Q: What does ML-r²SCAN give for a pair of Ca_Sr and Sr_Ca antisite defects in SrCaSi3C2 (#62) (charge: 0)?
A: The total energy change on exchanging the positions of two nearby atoms is -0.05 eV.

Q: What does ML-r²SCAN give for the point defect V_{O}× in Y2TiO5 (#62) (oxygen-rich environment)?
A: The formation energy E_f is 6.08 eV.

Q: What does ML-r2SCAN+rVV10 with HSE06 band edges give for cubic SiC2N4 (111)/rhombohedral LaCuO2 (01-12)?
A: The valence band step from LaCuO2 to SiC2N4 is -1.01 eV.

Task: estimate the ML-r²SCAN result for Pd6Al (#164).
Answer: modulus of elasticity in shear 48.3 GPa

Task: estimate the ML-r2SCAN+rVV10 result for melt-quenched amorphous GeSbTe (atomic ratio Ge:Sb:Te = 17:9:74) (remark: a learned potential made the glass).
Answer: dens. 5.58 g/cm³

Task: estimate the ML-r2SCAN with HSE06 band edges result for N on S's site in CuHg2InS4 (Pmn21) (remark: further charges may be stable).
Answer: charge-state transition level (0/-1) referenced to the VBM 0.14 eV

Task: estimate the ML-r2SCAN+D3 result for melt-quenched amorphous GeAsS (atomic ratio Ge:As:S = 15:38:47) (remark: a learned potential made the glass).
Answer: ΔE_form -0.10 eV/atom

Task: estimate the ML-r²SCAN result for the (1 0 -1) surface plane of Fe4Ni (#12).
Answer: surface energy σ 2.50 J m-2

Task: estimate the ML-r²SCAN result for Sc3CuNi4 (#123).
Answer: free-carrier plasma frequency 4.81 eV

Task: estimate the ML-HSE06+SOC result for Si0.5Ge0.5/Si0.34375Ge0.65625 on Si0.75Ge0.25(110) (remark: this method failed a lab check).
Answer: valence band step from Si0.34375Ge0.65625 to Si0.5Ge0.5 -0.17 eV

Q: What does ML-r2SCAN+rVV10 with HSE06 band edges give for γ-Li3PO4 (110)/orthorhombic ZnSiN2 (100), coincidence cell 4?
A: The valence band step from ZnSiN2 to Li3PO4 is -2.20 eV.

Task: estimate the ML-r²SCAN result for La2GaSi3 (#44).
Answer: estimated band gap E_g 0.00 eV